At the ML-r2SCAN level, NbPdAu (Pnma) shows a formation energy of -0.26 eV/atom.
At the ML-r2SCAN level, ScInO2 (P4/mmm) shows a formation energy of -2.53 eV/atom.
According to ML-r2SCAN, SrWO (I23) has a formation energy of -1.52 eV/atom.
At the ML-r2SCAN level, Ti5FeTe4 (P4/mmm) shows a formation energy of -0.59 eV/atom.
At the ML-r2SCAN level, CuSeS (Pca21) shows a formation energy of -0.15 eV/atom.
According to ML-r²SCANh, ScPaTiO6 (P-31c) has a formation energy of -3.69 eV/atom.
According to ML-r2SCAN, ScIn3SeO8 (R-3m) has a formation energy of -1.82 eV/atom.
At the ML-r²SCAN+rVV10 level, Zr2Co2SnTe (Pmc21) shows a formation energy of -0.45 eV/atom.